Learned estimates of DFT results

Q: What does ML-DFT (r2SCAN) give for amorphous Sn49Co37In14 oxide (remark: a learned potential made the glass)?
A: The static dielectric constant is 14.6.